Surrogate-model predictions for possibly hypothetical materials (not first-principles results).

1. orthorhombic ZnIn2Te4 (space group #38): ML-r2SCAN meta-GGA isotope-pure κ_ph at T = 300 K, averaged over directions (BTE, r2SCAN) 2.93 W/m·K
2. triclinic NiSnGe2O7 (space group #1), at a temperature of 300 K: ML-r2SCAN+U lattice contribution to thermal conductivity in the isotopically pure limit 9.5 W/m·K
3. LiGdScSbO6 (space group C2/m): ML-r2SCAN meta-GGA isotope-pure κ_ph at T = 300 K, averaged over directions (BTE, r2SCAN) 3.6 W/m·K
4. monoclinic TeLiGaS3 (space group #8): ML-r2SCAN+rVV10 isotope-pure κ_ph at T = 300 K, averaged over directions (BTE, r2SCAN) 2.95 W/m·K
5. orthorhombic Ba2ScLaS5 (space group #36), at a temperature of 300 K: ML-r2SCAN meta-GGA lattice contribution to thermal conductivity in the isotopically pure limit 1.88 W/m·K
6. Li6Ag4Sn4O13 (space group C2/c), at 300 K: ML-r2SCAN meta-GGA lattice contribution to thermal conductivity in the isotopically pure limit 3.10 W/m·K
7. trigonal Al3Zn3AgTe7Se (space group #145), temperature: 300: ML-r2SCAN+rVV10 isotope-pure κ_ph at T = 300 K, averaged over directions (BTE, r2SCAN) 3.10 W/m·K
8. orthorhombic La3YTeS2O15 (space group #63): ML-r2SCAN meta-GGA isotope-pure κ_ph at T = 300 K, averaged over directions (BTE, r2SCAN) 1.68 W/m·K